Machine-learning estimates, not calculations

ML-predicted r2SCAN+rVV10 gives a body-centered cubic V(100)/tetragonal Pr2O2Te(103) stack (remark: this method failed a lab check: work of separation) a separation work of 1.88 J/m^2. ML-predicted r2SCAN+rVV10 gives a rhombohedral PdCoO2(01-12)/tetragonal InGaAs2(001) [zincblende (100)] stack (remark: this method failed a lab check: work of separation) a separation work of 1.14 J/m^2. ML-predicted r2SCAN+rVV10 gives a tetragonal Pt2Si(100)/hexagonal BaAg5(0001) stack a separation work of 2.37 J/m^2. ML-predicted r2SCAN+rVV10 predicts that an α-Tl(10-10)/anosovite-type Ta3N5(001) stack (remark: this method failed a lab check: work of separation) has a separation work of 0.93 J/m^2. ML-predicted r2SCAN+rVV10 gives P21212 Pd7Se4(010) on Pnma IrGe(001) a separation work of 2.54 J/m^2. ML-predicted r2SCAN+rVV10 predicts that a trigonal Sb2Te(0001)/rutile-type IrO2(110) stack has a separation work of 1.49 J/m^2. ML-predicted r2SCAN+rVV10 gives a cubic YIr2(111)/monoclinic ZrSe3(001) stack (remark: this method failed a lab check: work of separation) a separation work of 2.22 J/m^2. ML-predicted r2SCAN+rVV10 predicts that a tetragonal TiAl3(001)/body-centered cubic W(111) stack has a separation work of 4.35 J/m^2. ML-predicted r2SCAN+rVV10 gives an orthorhombic CaAg(001)/tetragonal PrOCl(001) stack (remark: this method failed a lab check: work of separation) a separation work of 0.48 J/m^2. ML-predicted r2SCAN+rVV10 predicts that a delafossite PtCoO2(11-20)/cubic SrHg(110) stack has a separation work of 2.28 J/m^2. ML-predicted r2SCAN+rVV10 gives a face-centered cubic Al(111)/tetragonal MoSi2(101) stack a separation work of 2.37 J/m^2. ML-predicted r2SCAN+rVV10 gives a D03 LaMg3(100)/orthorhombic ScGe(111) stack a separation work of 1.58 J/m^2. ML-predicted r2SCAN+rVV10 predicts that the Ba(110)/CaMoO4(112) interface (remark: this method failed a lab check: a work of adhesion's change between two substrates) has an ideal work of separation (W_sep) of 1.29 J/m^2. ML-predicted r2SCAN+rVV10 gives a MgCu2-type ScNi2(100)/hexagonal Nb3Se4(10-10) stack a separation work of 2.24 J/m^2. ML-predicted r2SCAN+rVV10 predicts that a hexagonal LiO(0001)/GaSe(0001) (P63/mmc) stack has a separation work of 0.32 J/m^2. ML-predicted r2SCAN+rVV10 gives a MgCu2-type YNi2(111)/W5Si3-type V5Si3(110) stack a separation work of 3.9 J/m^2. ML-predicted r2SCAN+rVV10 gives the Ni(001)/rutile-structured TiO2(101) interface (remark: this method failed a lab check: a work of adhesion's change between two substrates) an ideal work of separation (W_sep) of 1.72 J/m^2. ML-predicted r2SCAN+rVV10 gives a hexagonal PtSn(10-10)/tetragonal TiAl3(001) stack a separation work of 2.34 J/m^2. ML-predicted r2SCAN+rVV10 gives P63/mmc NbSe2(0001) on Fm-3m Cs2PtCl6(111) (remark: this method failed a lab check: work of separation) a separation work of 0.25 J/m^2. ML-predicted r2SCAN+rVV10 predicts that P2/c MgWO4(010) on P63/mmc BaNiO3(11-20) has a separation work of 1.15 J/m^2. ML-predicted r2SCAN+rVV10 predicts that I4/mmm SrGa4(112) on P42/mnm RuO2(100) has a separation work of 1.92 J/m^2. ML-predicted r2SCAN+rVV10 predicts that P63/mmc V2AlC(0001) on Immm Rb2PtS2(001) (remark: this method failed a lab check: work of separation) has a separation work of 0.58 J/m^2. ML-predicted r2SCAN+rVV10 gives a tetragonal ZnGa2Te4(100)/cubic RbAu(100) stack a separation work of 1.05 J/m^2. ML-predicted r2SCAN+rVV10 predicts that a B1 HoS(100)/tetragonal Zr3Te(100) stack has a separation work of 1.74 J/m^2. ML-predicted r2SCAN+rVV10 gives a hexagonal Ru(0001)/cubic ZrO2(110) stack (remark: this method failed a lab check: work of separation) a separation work of 1.66 J/m^2. ML-predicted r2SCAN+rVV10 predicts that a tetragonal WSi2(001)/tetragonal KAlF4(001) stack (remark: this method failed a lab check: work of separation) has a separation work of 0.17 J/m^2. ML-predicted r2SCAN+rVV10 gives a tetragonal TiAlN2(110) [rock salt (100)]/orthorhombic Ba2In2O5(100) stack (remark: this method failed a lab check: work of separation) a separation work of 2.4 J/m^2. ML-predicted r2SCAN+rVV10 predicts that R-3c AlF3(10-11) on P212121 BeO2H2(001) has a separation work of 1.11 J/m^2. ML-predicted r2SCAN+rVV10 predicts that a SiO2(100) (P41212)/NaCl-type KI(110) stack has a separation work of 1.39 J/m^2. ML-predicted r2SCAN+rVV10 predicts that a trigonal CaMg2N2(0001)/tetragonal PtS(100) stack has a separation work of 2.17 J/m^2. ML-predicted r2SCAN+rVV10 predicts that P4/nmm InBi(001) on I4/mcm Ta5Si3(211) has a separation work of 2 J/m^2. ML-predicted r2SCAN+rVV10 gives a tetragonal Mo5Si3(101)/cubic Ir3Ge7(110) stack a separation work of 3.15 J/m^2.